Formula, Symmetry, Method, ħω_p [eV]
tetragonal ordered Hf1.5Zr1.5Cu2Au2, I4, ML-r2SCAN, 2.67
ZnSnMg6, P4/mmm, ML-r2SCAN, 7.34